Estimates for ideal, clean interfaces

Within ML-estimated r2SCAN+rVV10, the α-CaF2(110)/cubic CuI(110) interface is found to have a work of separation W_sep of 0.24 J/m^2. the cubic VN(100)/C49 HfGe2(010) interface was studied in ML-estimated r2SCAN+rVV10, where its work of separation W_sep equals 2.17 J/m^2.